Machine-learning estimates, not calculations

| Formula | Symmetry | Case | Method | Remark | Result |
|---|---|---|---|---|---|
| diamond | - | Si-on-C substitution adjacent to a single Cu interstitial | surrogate HSE06 | shallow levels aren't counted | +1/0 charge-state transition energy above the VBM 3.35 eV |
| diamond-cubic germanium | - | pair made of fluorine at an interstitial site and vanadium at an interstitial site | surrogate HSE06 | - | pair binding energy (F(i)^-1 + vanadium(i)^+1 ⇌ (F(i)–vanadium(i))^0, positive means attraction) 0.77 eV |
| w-AlN | - | nearest-neighbor pair of Sb in place of one Al atom and Mo substituting for Al | estimated HSE06 | - | binding energy (positive if they attract) (between neutral defects) 0.76 eV |
| GaP | - | +1 state of the Ge interstitial, zinc-blende | surrogate r2SCAN | - | migration energy 1.03 eV |
| SiC | P63mc | Cd_Si bound to a nearest-neighbour Si vacancy in the -3 charge state, 4H | ML-predicted r2SCAN | - | hopping barrier for long-range diffusion 3.2 eV |
| InGaZnO4 | P2/m | B at a site normally held by Zn in the first coordination shell of the N_i defect, an ordered alloy | ML-HSE06 | shallow levels aren't counted | thermodynamic +3/+2 level above the valence band 0.78 eV |
| beta-Ga2O3 | C2/m | Li on Ga's site next to interstitial Na | estimated HSE06 | - | pair binding energy for a Fermi level at mid-gap 1.63 eV |
| CuAu-type InGaAs2 | - | complex of a Sc_Ga substitution and a Ni interstitial, an ordered alloy | ML-HSE06 | shallow levels aren't counted | ε(+1/0) referenced to the valence band edge 0.13 eV |